1. CoGe2Te3Se [P21]: ML-r2SCAN shear modulus G 22.3 GPa
2. LuY2ScSe6 [R3]: ML-r2SCAN+rVV10 shear modulus G 26.4 GPa
3. amorphous Ge8S6Te86: ML-r2SCAN+D3 (remark: a learned potential made the glass) energy of formation 0.09 eV atom⁻¹
4. Hf7Mo7Pd2C15 [P21/c]: ML-r2SCAN E_form -0.51 eV atom⁻¹
5. Ca2ScSbO6 [P21/m]: ML-r2SCAN CBM effective mass 0.66 m_0
6. indium antimonide (110) (F-43m)/silica(101) (I-42d) heterointerface: ML-r2SCAN+rVV10 with HSE06 band edges valence band step from the substrate to the film 4.31 eV
7. LiCa4B3N6 [Im-3m]: ML-r2SCAN bulk modulus 95 GPa
8. In0.3125Ga0.6875As0.875P0.125–indium phosphide heterointerface, (001) orientation, at the in-plane lattice constant of GaAs: ML-HSE06 + spin-orbit coupling (remark: this method failed a lab check) conduction band step from the first layer to the second layer 0.07 eV
9. nickel ditelluride/ML molybdenum ditelluride contact: ML-r2SCAN+rVV10 with HSE06 band edges (remark: this method failed a lab check) E_c − E_F at the interface 0.74 eV
10. tristrontium tungstate [R-3], vanadium-on-W substitution, growth conditions most conducive to defect formation: ML-r2SCAN with HSE06 band edges (remark: further charges may be stable) defect formation energy with E_F halfway between the VBM and CBM 1.22 eV
11. Ca3Al2P4 [C2/c], Si-on-Al substitution: ML-HSE06 (remark: further charges may be stable) (+/0) donor level above the valence band 1.80 eV
12. ordered Ga0.5Al1.5Te3 [P1]: ML-HSE06 estimated band gap E_g 1.74 eV